Surrogate-model predictions

We ran surrogate HSE06 on an interstitial Cr atom paired with substitutional Be on the Hf site at nearest-neighbour distance in monoclinic HfO2 [P21/c] and found that its binding energy (positive if they attract) (between neutral defects) is 6.46 eV.